Predictions of a model fitted to DFT for known or invented materials

In3 La3 Rh2 (P-62m, hexagonal)
functional: ML-r2SCAN
12 component of the elastic stiffness tensor in Voigt notation: 57 GPa

Ag1 Mn4 Rh5 (P4/mmm, tetragonal)
functional: ML-r2SCAN
12 component of the elastic stiffness tensor in Voigt notation: 131 GPa

C10H7F2CaO2 (P-1, triclinic)
functional: ML-r2SCAN+rVV10
12 component of the elastic stiffness tensor in Voigt notation: 14 GPa

Nb1 Ti6 Zn1 (P4/mmm, tetragonal)
functional: ML-r2SCAN
12 component of the elastic stiffness tensor in Voigt notation: 89 GPa

Cu7 Ho10 In7 La1 S27 (Cc, monoclinic)
functional: ML-r2SCAN
12 component of the elastic stiffness tensor in Voigt notation: 40 GPa

Ag3 Ca4 Sn1 (R-3m, rhombohedral)
functional: ML-r2SCAN
12 component of the elastic stiffness tensor in Voigt notation: 28 GPa

C1 Se2 (Cmce, orthorhombic)
functional: ML-r2SCAN
12 component of the elastic stiffness tensor in Voigt notation: 6 GPa

Zr3Sn (P63/mmc)
functional: ML-r2SCAN
12 component of the elastic stiffness tensor in Voigt notation: 94 GPa

H11C12N4O2F3 (P-1, triclinic)
functional: ML-r2SCAN+rVV10
12 component of the elastic stiffness tensor in Voigt notation: 10 GPa

Ge1 Rh1 Zn1 (P4/nmm, tetragonal)
functional: ML-r2SCAN
12 component of the elastic stiffness tensor in Voigt notation: 121 GPa

B4 Co4 Nb1 Y1 (P4/mmm, tetragonal)
functional: ML-r2SCAN
12 component of the elastic stiffness tensor in Voigt notation: 136 GPa

B9 Rb4 S9 (P-1, triclinic)
functional: ML-r2SCAN+rVV10 and r2SCAN
12 component of the elastic stiffness tensor in Voigt notation: 9 GPa

C7 Cs6 Mg1 Mo2 N4 O7 (P-1, triclinic)
functional: ML-r2SCAN+rVV10
12 component of the elastic stiffness tensor in Voigt notation: 19 GPa

Ge7 S1 (P-43m, cubic)
functional: ML-r2SCAN
12 component of the elastic stiffness tensor in Voigt notation: 38 GPa

Al15 Ga3 Si2 Sn10 (C2/m, monoclinic)
functional: ML-r2SCAN
12 component of the elastic stiffness tensor in Voigt notation: 44 GPa

BaAg2AuGa (Imm2)
functional: ML-r2SCAN
12 component of the elastic stiffness tensor in Voigt notation: 37 GPa

B12 H10 Li2 O6 (C2/c, monoclinic)
functional: ML-r2SCAN+rVV10
12 component of the elastic stiffness tensor in Voigt notation: 17 GPa

Ga1 La1 Mg4 Pd8 Sr2 (P-4m2, tetragonal)
functional: ML-r2SCAN
12 component of the elastic stiffness tensor in Voigt notation: 57 GPa

Au5 Ga1 Pd4 (P4/mmm, tetragonal)
functional: ML-r2SCAN
12 component of the elastic stiffness tensor in Voigt notation: 142 GPa

Hf4 Pd1 (I4/mmm, tetragonal)
functional: ML-r2SCAN
12 component of the elastic stiffness tensor in Voigt notation: 78 GPa

CaRh4Ge3 (P4/mmm)
functional: ML-r2SCAN
12 component of the elastic stiffness tensor in Voigt notation: 111 GPa

C9H11ClN2O3 (P-1, triclinic)
functional: ML-r2SCAN+rVV10
12 component of the elastic stiffness tensor in Voigt notation: 10 GPa

Au1 Cu2 Li1 Ti2 Zn2 (P-4m2, tetragonal)
functional: ML-r2SCAN
12 component of the elastic stiffness tensor in Voigt notation: 38 GPa

Al8 Ir3 La2 Pt1 Rh2 (Cmmm, orthorhombic)
functional: ML-r2SCAN
12 component of the elastic stiffness tensor in Voigt notation: 95 GPa